Q: What does ML-DFT (r2SCAN) give for Ac2Ba2SiSe2S (space group Pmma)?
A: The modulus of rigidity is 28.3 GPa.

Q: What does ML-DFT (r2SCAN) give for amorphous Si53Sc22Mg19Ti6 oxynitride with 31% N (remark: a learned potential made the glass)?
A: The formation energy per atom is -2.48 eV per atom.

Q: What does ML-r2SCAN+rVV10 give for CsDy2Ag3Te5 (space group Cmcm) (at 300 K)?
A: The lattice thermal conductivity without isotope scattering is 0.69 W/m-K.

Q: What does ML-r2SCAN+rVV10 with HSE06 band edges give for an orthorhombic PtSi(101) contact to tetragonal PtS(101) (remark: this method failed a lab check)?
A: The barrier height ΦBn is 0.77 eV.

Task: estimate the ML-r2SCAN+rVV10 result for amorphous Si75Mg21Al4 oxide (remark: a learned potential made the glass).
Answer: density ρ 2.42 g/cm^3

Q: What does ML-r2SCAN with HSE06's shift give for a-Ge0.88Si0.09La0.03O1.985 (remark: a learned potential made the glass; this method failed a lab check)?
A: The predicted optical gap E_opt from Tauc extrapolation is 4.94 eV.

Task: estimate the ML-r2SCAN with hybrid band edges result for a LaO1.29N0.14/GaN stack (remark: a learned potential made the glass; this method failed a lab check).
Answer: CBO (insulator relative to the semiconductor) 1.16 eV

Task: estimate the ML-r2SCAN with HSE06's shift result for a-Si0.67Ti0.21B0.07Al0.05O1.94 (remark: a learned potential made the glass; this method failed a lab check).
Answer: predicted optical gap E_opt from Tauc extrapolation 4.83 eV